Estimates for ideal, clean interfaces

At the ML-predicted r2SCAN+rVV10 level, CoSn$_2$ (101) deposited on Cs$_2$S$_3$ (110) (remark: this method failed a lab check: work of separation) shows a work of separation of 0.39 J/m².
According to ML-predicted r2SCAN+rVV10, MgB$_2$ (10$\bar{1}$0) deposited on YGe (010) has a work of separation of 2.7 J/m².
At the ML-predicted r2SCAN+rVV10 level, Zr$_5$Te$_4$ (100) deposited on Ca$_3$PN (110) (remark: this method failed a lab check: work of separation) shows a work of separation of 0.42 J/m².
According to ML-predicted r2SCAN+rVV10, BaSe$_3$ (100) deposited on BaMg$_2$Bi$_2$ (0001) has a work of separation of 0.78 J/m².